{"formula": "AgCd2InS4", "sg": "I-42m", "case": "Sn on In's site", "xc": "ML-r2SCAN+rVV10 with HSE06 band edges", "remark": "further charges may be stable", "transition level above valence band (+1/0) [eV]": 1.70}
{"formula": "ZrGeO4", "sg": "I41/a, No. 88", "case": "point defect O_i", "xc": "ML-HSE06 hybrid DFT", "remark": "further charges may be stable", "transition level above valence band (+1/0) [eV]": 1.13}
{"formula": "Mg4CdS5", "sg": "I4/m, No. 87", "case": "point defect Cd_i", "xc": "ML-HSE06 hybrid DFT", "remark": "further charges may be stable", "transition level above valence band (+1/0) [eV]": 2.54}
{"formula": "La3ScO6", "sg": "R-3, No. 148", "case": "point defect V_Sc", "xc": "ML-r2SCAN with HSE06 band edges", "remark": "further charges may be stable", "transition level above valence band (+1/0) [eV]": 1.13}
{"formula": "Ga2BP3O12", "sg": "P63/m, No. 176", "case": "point defect Ga_B", "xc": "ML-r2SCAN with HSE06 band edges", "remark": "further charges may be stable", "transition level above valence band (+1/0) [eV]": 1.23}
{"formula": "Cd4BeS5", "sg": "I-4", "case": "Tm on Cd's site", "xc": "ML-DD-RSH-CAM", "remark": "further charges may be stable; 4f levels left out", "transition level above valence band (+1/0) [eV]": 3.11}
{"formula": "InBP2", "sg": "P-4m2, No. 115", "case": "point defect Si_B", "xc": "ML-DD-RSH-CAM", "remark": "further charges may be stable", "transition level above valence band (+1/0) [eV]": 1.11}
{"formula": "B6P", "sg": "Cmce, No. 64", "case": "point defect V_P", "xc": "ML-DD-RSH-CAM", "remark": "further charges may be stable", "transition level above valence band (+1/0) [eV]": 1.68}
{"formula": "Sr3B2S6", "sg": "C2/c, No. 15", "case": "point defect Li_Sr", "xc": "ML-HSE06 hybrid DFT", "remark": "further charges may be stable", "transition level above valence band (+1/0) [eV]": 0.36}
{"formula": "Cs2Pd3S4", "sg": "Fddd, No. 70", "case": "point defect I_S", "xc": "ML-DD-RSH-CAM", "remark": "further charges may be stable", "transition level above valence band (+1/0) [eV]": 1.71}
{"formula": "Bi2O2Se", "sg": "C2/c, No. 15", "case": "point defect H_i", "xc": "ML-DD-RSH-CAM", "remark": "further charges may be stable", "transition level above valence band (+1/0) [eV]": 1.68}
{"formula": "Na6NBr3", "sg": "Ibca", "case": "interstitial Br", "xc": "ML-DD-RSH-CAM", "remark": "further charges may be stable", "transition level above valence band (+1/0) [eV]": 1.56}
{"formula": "Ag3V4S8", "sg": "Cm", "case": "interstitial S", "xc": "ML-r2SCAN+rVV10 with HSE06 band edges", "remark": "further charges may be stable", "transition level above valence band (+1/0) [eV]": 0.52}
{"formula": "NiCr2O7", "sg": "P63/m, No. 176", "case": "point defect Ni_Cr", "xc": "ML-HSE06 hybrid DFT", "remark": "further charges may be stable", "transition level above valence band (+1/0) [eV]": 1.23}
{"formula": "B1 CdO", "case": "point defect N_O", "xc": "ML-HSE06 hybrid DFT", "remark": "further charges may be stable", "transition level above valence band (+1/0) [eV]": 0.56}
{"formula": "Ba2Sc2O5", "sg": "C2/m, No. 12", "case": "point defect Mn_Sc", "xc": "ML-r2SCAN with HSE06 band edges", "remark": "further charges may be stable", "transition level above valence band (+1/0) [eV]": 1.99}
{"formula": "ScAlN2", "sg": "Pna21", "case": "interstitial Al", "xc": "ML-HSE06 hybrid DFT", "remark": "further charges may be stable", "transition level above valence band (+1/0) [eV]": 3.89}
{"formula": "CuBO2", "sg": "I-42d", "case": "interstitial H", "xc": "ML-DD-RSH-CAM", "remark": "further charges may be stable", "transition level above valence band (+1/0) [eV]": 2.84}
{"formula": "Al2SbAs", "sg": "P-4m2, No. 115", "case": "point defect W_Sb", "xc": "ML-r2SCAN+rVV10 with HSE06 band edges", "remark": "further charges may be stable", "transition level above valence band (+1/0) [eV]": 0.12}
{"formula": "Sr3CaSnSO9", "sg": "Pnma", "case": "O vacancy", "xc": "ML-HSE06 hybrid DFT", "remark": "further charges may be stable", "transition level above valence band (+1/0) [eV]": 2.47}
{"formula": "Ge4Se9", "sg": "Pca21, No. 29", "case": "point defect Cl_Se", "xc": "ML-HSE06 hybrid DFT", "remark": "further charges may be stable", "transition level above valence band (+1/0) [eV]": 1.26}
{"formula": "ScTaO4", "sg": "P2/c, No. 13", "case": "vanadium substituting for Sc", "xc": "ML-HSE06 hybrid DFT", "remark": "further charges may be stable", "transition level above valence band (+1/0) [eV]": 2.60}
{"formula": "Ra2TiO4", "sg": "P21/c", "case": "interstitial O", "xc": "ML-HSE06 hybrid DFT", "remark": "further charges may be stable", "transition level above valence band (+1/0) [eV]": 0.69}
{"formula": "Cu6Zn3Sn3Se4S8", "sg": "Cm, No. 8", "case": "point defect Mg_Cu", "xc": "ML-r2SCAN with HSE06 band edges", "remark": "further charges may be stable", "transition level above valence band (+1/0) [eV]": 0.92}